Machine-learning estimates for materials that may not exist (not calculations).

## (111)-oriented Cu2Pd2In surface (P4/mbm, tetragonal)
ML-DFT-r2SCAN results
r²SCAN ΔE_ads(H): -0.41 eV

## CaPd6Si4 (P-6m2), (11-20) surface
ML-DFT-r2SCAN results
r²SCAN ΔE_ads(O): -1.25 eV

## (101)-oriented Hf2Pd2Al surface (P42/mnm, tetragonal)
ML-RPBE results
N adsorption energy (RPBE): -1.90 eV

## (100)-oriented CuRh5S8 surface (F-43m, cubic)
an ML model of the study of adsorption in HSE06+D4 (starting from r²SCAN's structures) results
E_ads(Cl) from HSE06+D4: -0.29 eV

## Hf4TiC4N (C2/m), (20-1) surface
ML-RPBE results
C adsorption energy (RPBE): 2.67 eV

## (110)-oriented SrSn3Mg4 surface (Pm-3m, cubic)
an ML model of the study of adsorption in HSE06+D4 (starting from r²SCAN+rVV10's structures) results
E_ads(O) from HSE06+D4: -1.24 eV

## (01-12)-oriented VWReB6 surface (R-3m, rhombohedral)
an ML model of the study of adsorption in HSE06 (starting from r²SCAN+rVV10's structures) results
HSE06 adsorption energy of C: 1.86 eV

## NiAs2O6 (P-31m), (0001) surface
ML-DFT-r2SCAN results
r²SCAN ΔE_ads(H): 0.41 eV

## (100)-oriented HfGaS surface (Cmce, orthorhombic)
an ML model of the study of adsorption in HSE06 (starting from r²SCAN's structures) results
HSE06 adsorption energy of H: 0.16 eV

## (11-20)-oriented BaIrInSn surface (R3m, rhombohedral)
an ML model of the study of adsorption in HSE06 (starting from r²SCAN+rVV10's structures) results
HSE06 adsorption energy of S: -2.05 eV

## (10-14)-oriented LaZnGe surface (P63/mmc, hexagonal)
an ML model of the study of adsorption in HSE06+D4 (starting from r²SCAN's structures) results
E_ads(F) from HSE06+D4: -2.64 eV

## (111)-oriented RbSnSb surface (P4/nmm, tetragonal)
ML-RPBE results
RPBE Ead(CO): -0.03 eV

## (001)-oriented CaNi2Hg surface (Pmma, orthorhombic)
an ML model of the study of adsorption in HSE06+D4 (starting from r²SCAN's structures) results
E_ads(H) from HSE06+D4: -0.39 eV

## (001)-oriented Te2Nb5W5 surface (C2/m, monoclinic)
ML-RPBE results
H adsorption energy (RPBE): -0.10 eV

## HfNbIn (P63/mmc), (11-20) surface
an ML model of the study of adsorption in HSE06 (starting from r²SCAN's structures) results
CO adsorption energy (HSE06): -2.77 eV

## (001)-oriented La4AgTe2Se surface (P2/m, monoclinic)
ML-DFT-r2SCAN results
r²SCAN ΔE_ads(H): -0.85 eV